* K9Hg5TlTe5 (Cm): ML-HSE06 estimated band gap 1.6 eV
* Co2CaIrO6 (Fm-3m): ML-HSE06 estimated band gap 0.2 eV
* LaTi16VSnO38 (C2/m): ML-HSE06 estimated band gap 3.4 eV
* CoFeNb4O12 (Cmmm): ML-HSE06 estimated band gap 1.8 eV